Estimated by a model fitted to DFT

estimated HSE06 predicts that a single C interstitial paired with Ge on the Zr sublattice at nearest-neighbour distance in monoclinic ZrO2 has a charge-conserving binding energy for Ge_Zr(0) + C_i(0) → Ge_Zr–C_i(0) of 1.56 eV.
ML-predicted HSE06 gives substitutional Li on the Si site as a nearest neighbour of Ga on the Si sublattice in quartz (SiO2) (P3221) a binding energy for all-neutral constituents of 2.25 eV.
estimated HSE06 gives the As_O-W_Hf pair in monoclinic HfO2 (P21/c) a binding energy in the neutral charge state of 2.29 eV.
ML-estimated HSE06 predicts that Re at a site normally held by Al immediately neighbouring Sb occupying one Al site in θ-Al2O3 (remark: shallow levels aren't counted) has a +2/+1 thermodynamic level (from VBM) of 3.37 eV.
ML-estimated r2SCAN gives C_Ni bound to a nearest-neighbour Ni vacancy in NiSi (Pnma) (orthorhombic) a migration barrier of 2.02 eV.
ML-HSE06 predicts that Ca on B's site next to interstitial As in zinc-blende BAs has a charge-conserving binding energy for Ca_B(-1) + As_i(-1) → Ca_B–As_i(-2) of -0.1 eV.
surrogate HSE06 gives scandium at a gallium site paired with an oxygen atom at an interstitial site in zinc-blende GaP a stabilization energy of the pair in Sc_Ga(0) + O_i(0) → Sc_Ga–O_i(0) of 0.38 eV.
estimated HSE06 predicts that La substituting for Ga as a nearest neighbour of one C atom in place of a host N atom in hexagonal GaN (remark: shallow levels aren't counted) has a +5/+3 ionization level above the VBM of 0.23 eV.